# Surrogate-model predictions for materials that may not exist (not first-principles results)

Calculations on SrMgZnF6 (space group P-31c) with ML-HSE06 yield a high-frequency dielectric constant of 1.98.
Calculations on Zn4In7O4N7HF (space group Pm) with ML-HSE06+D3 yield an enthalpy of formation of -0.65 eV atom⁻¹.
Calculations on SiGe3O6 (space group Pnma) with ML-r2SCAN yield an electron effective mass m* of 1.23 m0.
With ML-r²SCAN+rVV10 with HSE06 band edges, we obtain for TiO2 (100) [P4_2/mnm] deposited on orthorhombic HfGeTe4 (010) a valence band lineup (film measured from the substrate) of -2.96 eV.
With ML-r²SCAN, quasi-harmonic to first order, we obtain for TiLaN2 (space group I4_1/amd) a r2SCAN-calculated average linear thermal expansivity at T = 300 K of 9.9 ppm/K.
With ML-r²SCAN+rVV10 with HSE06 band edges, we obtain for monolayer ZrNCl/graphite (remark: this method failed a lab check) an n-type barrier height of 0.24 eV.
With ML-r²SCAN+rVV10, we obtain for monolayer PbI2/In (101) an energy per unit area to separate the interface into unrelaxed slabs of 0.26 J m⁻².
Calculations on amorphous TiO2-Al2O3-Nb2O5 (17.1 mol% Al2O3 and 9.5 mol% Nb2O5, balance TiO2) with ML-r²SCAN+rVV10 (remark: a learned potential made the glass) yield a formation energy of -3.20 eV atom⁻¹.
With ML-HSE06, we obtain for Sn8Ge7MoF48 (space group P2_1) a high-frequency dielectric constant of 2.45.
With ML-r2SCAN, we obtain for CrNiIrPt (space group I-4m2) a bulk modulus B of 240 GPa.
Calculations on Au2GeS3 (space group Cmc2_1) with ML-HSE06 yield a predicted energy gap of 1.86 eV.
Calculations on monolayer ZrNCl/Nb (110) with ML-r²SCAN+rVV10 with HSE06 band edges (remark: this method failed a lab check) yield an n-type barrier height of -0.15 eV.
With an ML model of the study of adsorption in HSE06+D4 (starting from r²SCAN's structures), we obtain for the (211) surface of CoRh5Ga6 (space group Immm) a ΔE_ads(CH3) at the HSE06-D4 level of 0.55 eV.
With ML-r2SCAN, we obtain for TlInAg2PbF7 (space group P2/m) a hole effective mass of 4.6 m0.
Calculations on a Sc0.7Sn0.3O1.65/GaN stack with ML-r²SCAN with hybrid band edges (remark: a learned potential made the glass; this method failed a lab check) yield a conduction band discontinuity (insulator minus the semiconductor) of 0.60 eV.
Calculations on Tl2AgPaS4 (space group P2/m) with ML-r²SCAN+rVV10 yield an electron effective mass m* of 3.2 m0.